Rough figures, taken from calculations and perturbed at random

approximate r2SCAN predicts that mobile interstitial Co, q = +1 in SiGe, ordered as zinc blende (the real alloy is random) (unpaired electrons: 2) has a kinetic barrier to long-range diffusion (in all three dimensions) of 0.82 eV.

approximate HSE06 gives substitutional Al on the Si site in the first coordination shell of the V_N defect in sinoite (Si2N2O) (remark: Al_Si–v_N can rearrange into a lower defect; v_N can rearrange into a lower defect) a binding energy of the 0 complex of 1.42 eV.

approximate r2SCAN predicts that F(i) in fcc Ag has a hopping barrier for long-range diffusion (in all three dimensions) of 0.68 eV.

approximate HSE06 predicts that As on Si's site next to Sb on Si's site in silicon has an energy of the +2/+1 transition above the valence band top of 1.13 eV.

approximate HSE06 predicts that substitutional Hf on the La site directly beside an interstitial H atom in A-type La2O3 (remark: a level of Hf_La–H_i(-1) may be missing) has a CBM-referenced depth of ε(0/-1) of 0.45 eV.

approximate HSE06 gives C on the Si site paired with P substituting for Si in 4H-SiC a ε(+1/-1) above the valence band maximum of 2.44 eV.

approximate HSE06 predicts that Ge on Zr's site next to Ti on Zr's site in monoclinic ZrO2 has a fixed-charge binding energy for Ge_Zr(+1) + Ti_Zr(0) → Ge_Zr–Ti_Zr(+1) of -0.16 eV.

approximate HSE06 predicts that the +1 state of mobile interstitial Sb in Si3N4 (P63/m) (β-phase) has a rate-limiting migration barrier (along [0 0 1]) of 0.24 eV.

approximate HSE06 predicts that a complex of C on the O site and Ga on the Hf site in HfZrO4 (Pc) (an ordered alloy) has a binding energy (positive if they attract) (between neutral defects) of 3.72 eV.

approximate HSE06 gives substitutional C on the N sublattice paired with a Sc_Al substitution in wurtzite AlN a binding energy (Fermi level at the conduction band's bottom) of 0.16 eV.

approximate HSE06 predicts that the O vacancy next to the O vacancy in polar orthorhombic HfO2 has a fixed-charge binding energy for v_O(-1) + v_O(-1) → v_O–v_O(-2) of 0.39 eV.

approximate HSE06 predicts that the C_O substitutional defect and C at a site normally held by O side by side in alpha-quartz SiO2 (P3221) (remark: C_O–C_O(-4) may not be converged) has a binding energy (Fermi level at the conduction band's bottom) of -2.51 eV.

approximate HSE06 predicts that a complex of a F_O substitution and substitutional silicon on the hafnium sublattice in hafnon, HfSiO4 has a transition level above valence band (+1/0) of 4.71 eV.

approximate HSE06 gives Ge in interstitial configuration in the +2 charge state in zinc-blende ZnS (remark: The lowest form's or the saddle's largest moves, in the smaller cell and then in HSE06, add up to over 0.8 Å, so HSE06's value is less sure) a rate-limiting migration barrier (in all three dimensions) of 0.64 eV.

approximate HSE06 predicts that Mg occupying one Ga site directly beside an extra Be atom between lattice sites in wurtzite GaN (P63mc) has a binding energy (positive if they attract) (Fermi level at the valence band's top) of 0.96 eV.

approximate r2SCAN predicts that the -3 state of vacancy-assisted B on In sites (with V_In) in bixbyite In2O3 has a diffusion barrier (in all three dimensions) of 2.15 eV.

approximate HSE06 predicts that Zr substituting for Ga in the first coordination shell of substitutional N on the O site in β-Ga2O3 has a ε(+1/0) referenced to the valence band edge of 1.7 eV.

approximate r2SCAN predicts that Cl_O bound to a nearest-neighbour O vacancy, q = +3 in rutile GeO2 (remark: The guest and the vacancy have formal charges of one sign, so they may repel, and be kept together only by the definition) has a migration barrier (in all three dimensions) of 1.97 eV.

approximate r2SCAN gives migration of interstitial hydrogen in ZnTe (F-43m) (zinc-blende, charge +1) a migration enthalpy (in all three dimensions) of 0.57 eV.

approximate HSE06 gives the nearest-neighbour pair of F at a site normally held by S and a single F atom replacing S in bulk 2H-MoS2 a ε(0/-1) − E_V of 0.8 eV.

approximate HSE06 predicts that Sb at a site normally held by Ge next to B substituting for Ge in germanium has a neutral binding energy of 0.86 eV.

approximate HSE06 gives a complex of sodium at a cadmium site and the tellurium vacancy in zinc-blende CdTe (F-43m) a pair binding energy (Na_Cd(-1) + v_Te(0) → Na_Cd–v_Te(-1)) of 0.69 eV.

approximate HSE06 predicts that the Au interstitial [+3] in YF3 (Pnma) (orthorhombic) has a diffusion barrier (in all three dimensions) of 1.61 eV.

approximate r2SCAN gives interstitial Sb atoms, q = +1 in InP (zinc-blende) a migration energy (in all three dimensions) of 1.46 eV.

approximate HSE06 gives N substituting for O in the first coordination shell of Ga on the Sn sublattice in rutile SnO2 (remark: Ga_Sn–N_O(+3) has rearranged away from the named sites) a transition level above valence band (+3/-1) of 1.68 eV.

approximate r2SCAN predicts that the interstitial Ti atom, q = +2 in In0.5Ga0.5As, with In and Ga in alternate (001) planes (the real alloy is mostly random) (unpaired electrons: 2) has a hopping barrier for long-range diffusion (within the (0 0 1) plane) of 0.49 eV.

approximate HSE06 gives Ga_i, q = +1 in AlAs (F-43m) (zinc-blende) a migration barrier (in all three dimensions) of 1.44 eV.

approximate HSE06 predicts that the Al_C-Mg_C complex in diamond has a binding energy of the pair in charge state -1 of 3.98 eV.

approximate HSE06 predicts that B_i [+1] in zinc-blende GaAs has a hopping barrier for long-range diffusion (in all three dimensions) of 0.94 eV.

approximate HSE06 predicts that a missing La atom next to a V_O vacancy in rhombohedral LaAlO3 has a (+2/+1) level measured from the valence band maximum of -0.15 eV.

approximate HSE06 predicts that Cl occupying one O site immediately neighbouring Cl on the O sublattice in cuprite Cu2O has a neutral complex dissociation energy of 1.61 eV.

approximate HSE06 predicts that a vacancy of Zn next to interstitial H in B4 ZnO has a +1/0 charge-state transition energy above the VBM of 0.83 eV.